ML-hybrid DFT (HSE06) predicts that ordered K1.5Li0.5TlCrBr6 in Pmc2_1 has a predicted band-gap energy of 1.72 eV. ML-DFT (r2SCAN) gives ordered K4.5Li4.5La2As5 (31-1) in C2 an E_surf of 0.51 J/m². ML-r²SCAN+rVV10 gives Fd-3m Ge(110) covered by I4/mcm Mo5Si3(110), lattice match 4 (remark: this method failed a lab check) a work of separation (WoS) of 2.95 J/m². ML-r²SCAN+rVV10 with HSE06 band edges gives Te vacancy in WMoTe2Se2 in P3m1 (in the growth that favours it most) (remark: further charges may be stable) a formation energy (E_F = E_g/2) of 1.72 eV. ML-r²SCAN with HSE06 band edges predicts that a F atom occupying an O lattice site (F(O)) in SnHf3Sr4O12 in P-1 (remark: further charges may be stable) has a (+/0) defect level above the top of the valence band of 4.94 eV. ML-DFT (r2SCAN) predicts that YSr2SbO6 in R-3 (remark: without LO-TO splitting) has a highest optical phonon frequency at Γ of 766 cm-1. ML-r²SCAN+rVV10 gives the (111) surface of ThNbAl3Tl4S8 in P21/c an E_surf of 0.49 J/m². ML-DFT (r2SCAN) gives MoTa4 (001) in I4/m an E_surf of 2.86 J/m². ML-DFT (r2SCAN) predicts that Cu3VTi2 in P4/mmm has a predicted band-gap energy of 0.00 eV. ML-DFT (r2SCAN) gives MoTa2Se (211) in Fm-3m an E_surf of 1.24 J/m². ML-hybrid DFT (HSE06) gives a C atom occupying a S lattice site (C(S)) in BiAgS2 in R-3m (remark: further charges may be stable) a (0/−) defect level above the top of the valence band of 0.24 eV. ML-DFT (r2SCAN) gives Y2PaCa2 in C2/c a heat of formation of 0.11 eV per atom. ML-DFT (r2SCAN) gives Lu6OY5 in P2/m a heat of formation of -0.49 eV per atom. ML-r²SCAN with HSE06 band edges gives LaRh2 on an AlN(000-1) substrate (remark: this method failed a lab check) an n-type Schottky barrier height of 2.63 eV. ML-DFT (r2SCAN) gives Ir4FeV5 in P4/mmm a Drude plasma energy ħΩ_p of 5.16 eV. ML-r²SCAN+rVV10 with HSE06 band edges predicts that an Im-3m Cr(110) contact on F-43m DyNiSb(110) (remark: this method failed a lab check; 4f levels left out) has an n-type Schottky barrier height of 0.07 eV. ML-r²SCAN+rVV10 predicts that P-3m1 BaMg2Sb2(0001) covered by P6_3/mmc Ti(0001) (remark: this method failed a lab check) has a work of separation (WoS) of 1.93 J/m². ML-r²SCAN+rVV10 gives Pmmn TaNi3(100) covered by P6_3/mmc NiAs(10-11) (remark: this method failed a lab check) a work of separation (WoS) of 3.45 J/m². ML-DFT (r2SCAN) predicts that amorphous Si50B38Zr12 oxide (remark: a learned potential made the glass) has an ε_s of 4.76. ML-DFT (r2SCAN) predicts that AuPdTa6 in Pm-3 has a heat of formation of -0.10 eV per atom. ML-DFT (r2SCAN) gives amorphous Al2O3 with a crystalline AlNb metal gate (remark: a learned potential made the glass; this method failed a lab check) an EWF of 3.86 eV. ML-DFT (r2SCAN) predicts that BiCl3 in Cmcm has a bulk elastic modulus of 19.8 GPa. ML-r²SCAN+rVV10 predicts that the single-layer Sb2Te3/Ni(100) interface has an unrelaxed work of separation W_sep of 2.68 J/m². ML-DFT (r2SCAN) gives Sr2Sc2O5 in P21/c an electron effective mass of 0.99 m_0.